Estimates from a network trained on simulations for materials that may not exist

- Tl3ReAtBr3Cl3 in P-1: ML-r²SCAN+rVV10 shifted to the HSE06 gap direct absorption edge (α = 10 μm⁻¹) 3.08 eV
- AgC₆F₅ in #63, Se substitutional on F: ML-r²SCAN+rVV10 with HSE06 band edges (remark: further charges may be stable) trap depth Ec − Et (+1/0) 3.92 eV